Crystal; Space group; Method; Static dielectric constant ε_0
Cu2ZnO2; I4/mmm, No. 139; ML-r2SCAN; 8
Ca2BiFeS5; Pnma, No. 62; ML-r²SCAN+rVV10 and HSE06; 19
DySO4I; P2_1/c, No. 14; ML-r2SCAN; 10
Ni2InAlO5; Immm, No. 71; ML-PBEsol+U; 11
Ca2SbPO7; Cm, No. 8; ML-r2SCAN; 9
MgSiAsP; I2_12_12_1, No. 24; ML-r2SCAN; 11
BaZnSi3P4; P2_1/m, No. 11; ML-r²SCANh; 14
RbInTe2; I4/mcm, No. 140; ML-r²SCAN and r²SCAN+rVV10; 10
CaLa3Co2O8; P1, No. 1; ML-r²SCAN+U and HSE06; 29
KNa2BaCoTi3Si4O18; P1, No. 1; ML-r²SCAN+U, with HSE06's ε∞; 14
Na2ZnTiO4; Pc, No. 7; ML-r²SCANh; 6.4
YGaTe2; R-3m, No. 166; ML-r²SCANh; 28
Ca2GeO4; Fddd, No. 70; ML-r2SCAN; 9
Fe2Cu2SnS2O12; P-1; ML-r2SCAN; 11
Cs6K2RbInSb4; C2/m, No. 12; ML-r²SCAN and r²SCAN+rVV10; 12
PrGaW2N6; Pc, No. 7; ML-r²SCANh; 26
YbBi2O4Cl; P4/mmm; ML-r²SCAN and PBEsol+U; 24
Cs2USiP4O16; P1; ML-r2SCAN; 6.5
AlGeH3CO3; R-3, No. 148; ML-r2SCAN; 4.4
SrSO4; P21/c; ML-r2SCAN; 8
SrAl4O7; C2/c; ML-r2SCAN; 8
Ca2Eu(BO3)2; C2/c, No. 15; ML-r2SCAN; 11
RaAg2GeS4; I222, No. 23; ML-r2SCAN; 11
Sr3(BO3)2; R-3c, No. 167; ML-r2SCAN; 10